1. BaYAgF₇ in P2₁/c, monoclinic: ML-r2SCAN meta-GGA bulk elastic modulus 60 GPa
2. MgZr₃Ga₂GeN₈ in C2/m, monoclinic: ML-TASK predicted band gap E_g 1.61 eV
3. amorphous As18Ga19Te50S13: ML-r²SCAN+D3 (remark: a learned potential made the glass) predicted energy gap excluding band tails 1.12 eV
4. Gd₅Y₉Sc₆S₃₀ in C2, monoclinic: ML-r²SCAN and HSE06 static dielectric constant ε_0 17.2
5. P-6m2 WN(10-12) on P-1 HfZrO4(001) [baddeleyite (001)]: ML-r²SCAN+rVV10 with HSE06 band edges (remark: this method failed a lab check) electron barrier height 1.36 eV
6. K₂BaSnS₄(102) surface in I4̄2m, tetragonal: ML-r2SCAN meta-GGA IP 4.52 eV
7. Sr₁₂La₃IrAu₁₁ in Pnnm, orthorhombic: ML-DFT (PBEsol) modulus of elasticity in shear 17.0 GPa
8. Cd₂Al₂Se₅ (2L): ML-r²SCAN+rVV10 (remark: this method failed a lab check) interfacial work of separation 0.258 J m⁻²